FeFrO₇P₂ (space group I4mm, #107) / ML-r2SCAN+U shifted to the HSE06 gap / long-wavelength limit of the optical refractive index n_∞: 1.69